Q: What does ML-r2SCAN give for Cu-doped Au at 600 K?
A: The free energy change per solute atom on segregation from the bulk to grain boundaries is -0.1 eV.

Task: estimate the ML-r2SCAN result for Sr-doped Ag at 500 K.
Answer: free energy change per solute atom on segregation from the bulk to grain boundaries -0.9 eV

Task: estimate the ML-r2SCAN result for Mg-doped Ni at 750 K.
Answer: free energy change per solute atom on segregation from the bulk to grain boundaries -0.6 eV

Task: estimate the ML-r2SCAN result for Sr-doped Cu at 400 K.
Answer: free energy change per solute atom on segregation from the bulk to grain boundaries -2.0 eV

Q: What does ML-r2SCAN give for H-doped Ni at 800 K?
A: The free energy change per solute atom on segregation from the bulk to grain boundaries is -0.3 eV.

Q: What does ML-r2SCAN give for Co-doped Ti at 800 K?
A: The free energy change per solute atom on segregation from the bulk to grain boundaries is -0.7 eV.

Task: estimate the ML-r2SCAN result for Si in hcp Co at 800 K.
Answer: free energy change per solute atom on segregation from the bulk to grain boundaries -0.2 eV

Q: What does ML-r2SCAN give for Ni-doped Ta at 900 K?
A: The free energy change per solute atom on segregation from the bulk to grain boundaries is -1.3 eV.

Task: estimate the ML-r2SCAN result for Au-doped Al at 500 K.
Answer: free energy change per solute atom on segregation from the bulk to grain boundaries -0.5 eV

Task: estimate the ML-r2SCAN result for Ba-doped Ti at 400 K.
Answer: free energy change per solute atom on segregation from the bulk to grain boundaries -0.7 eV

Task: estimate the ML-r2SCAN result for Sn-doped Ti at 550 K.
Answer: free energy change per solute atom on segregation from the bulk to grain boundaries -0.2 eV

Task: estimate the ML-r2SCAN result for F-doped Cu at 700 K.
Answer: free energy change per solute atom on segregation from the bulk to grain boundaries -0.9 eV

Task: estimate the ML-r2SCAN result for Ca-doped Mo at 500 K.
Answer: free energy change per solute atom on segregation from the bulk to grain boundaries -1.5 eV

Task: estimate the ML-r2SCAN result for Zr-doped Co at 650 K.
Answer: free energy change per solute atom on segregation from the bulk to grain boundaries -1.0 eV

Q: What does ML-r2SCAN give for Os-doped Ni at 800 K?
A: The free energy change per solute atom on segregation from the bulk to grain boundaries is -0.2 eV.

Q: What does ML-r2SCAN give for Na in Pd at 750 K?
A: The free energy change per solute atom on segregation from the bulk to grain boundaries is -0.2 eV.

Task: estimate the ML-r2SCAN result for Pb-doped Ru at 550 K.
Answer: free energy change per solute atom on segregation from the bulk to grain boundaries -1.0 eV

Q: What does ML-r2SCAN give for Sc in Pt at 600 K?
A: The free energy change per solute atom on segregation from the bulk to grain boundaries is -0.2 eV.

Task: estimate the ML-r2SCAN result for O in Rh at 800 K.
Answer: free energy change per solute atom on segregation from the bulk to grain boundaries -1.1 eV

Task: estimate the ML-r2SCAN result for P-doped Al at 900 K.
Answer: free energy change per solute atom on segregation from the bulk to grain boundaries -0.6 eV

Q: What does ML-r2SCAN give for Hg-doped Cu at 500 K?
A: The free energy change per solute atom on segregation from the bulk to grain boundaries is -0.5 eV.

Q: What does ML-r2SCAN give for Pb-doped Rh at 700 K?
A: The free energy change per solute atom on segregation from the bulk to grain boundaries is -0.9 eV.

Task: estimate the ML-r2SCAN result for N-doped Mo at 450 K.
Answer: free energy change per solute atom on segregation from the bulk to grain boundaries -2.2 eV

Task: estimate the ML-r2SCAN result for P in Al at 650 K.
Answer: free energy change per solute atom on segregation from the bulk to grain boundaries -0.6 eV